ML estimates for known or invented materials (not simulated directly):

ML-r²SCAN gives MgIr2 on Si(111) an interface energy E_int of -0.62 J/m².
ML-r²SCAN gives TiC on GaP(110) an interface energy E_int of 0.46 J/m².